Task: estimate the ML-hybrid DFT (HSE06) result for ZrGa24Ge5O48 (space group P2/m).
Answer: estimated band gap with SOC 4.15 eV

Q: What does ML-r2SCAN+rVV10 give for Ba2SrAs2 (space group P-3m1)?
A: The compressional wave velocity is 3.29 km s⁻¹.

Q: What does ML-DFT (r2SCAN) give for CuPd3CaB (space group P6/mmm)?
A: The visible light transmission (VLT) through a 10 nm film is 25.1 %.

Task: estimate the ML-r2SCAN+rVV10 result for GaSb2 (space group P4/nmm).
Answer: average volume per atom 28.3 Å^3/atom

Q: What does ML-DFT (r2SCAN) give for Ca2Cu2Al (space group C2/c)?
A: The ρλ figure of merit along the worst transport axis is 22.7 ×10⁻¹⁶ Ω m².

Q: What does ML-DFT (r2SCAN) give for SrGa2P2O7 (space group P1)?
A: The maximum thickness-shear electromechanical coupling coefficient k² is 5.4 %.

Task: estimate the ML-DFT (r2SCAN) result for KLiBeH4 (space group Pnma).
Answer: ΔE(VB1–VB2) 0.006 eV

Task: estimate the ML-r2SCAN+rVV10 result for V_Te⁰ in ordered Cd0.75Mg0.25Te (space group P-43m).
Answer: vacancy-induced change in total magnetic moment -0.001 μ_B

Task: estimate the ML-DFT (r2SCAN) result for Mn6Sc4YSr (space group Cmmm).
Answer: average volume per atom 21.8 Å^3/atom

Q: What does ML-DFT (r2SCAN) give for LiNi4Ge3 (space group I4/mmm)?
A: The net spin moment is 0.000 μ_B/atom.

Task: estimate the ML-DFT (r2SCAN) result for Ca2B4Ga3Sn (space group P-4m2).
Answer: estimated band gap with SOC 0.00 eV

Q: What does ML-DFT (r2SCAN) give for Ti8BO3 (space group C2/m)?
A: The color coordinate L* is 77.1.